{"compound": "PdMoSnS8", "space_group": "P1, No. 1", "method": "ML-r2SCAN+rVV10 shifted to the HSE06 gap", "refractive index at 589 nm": 3.4}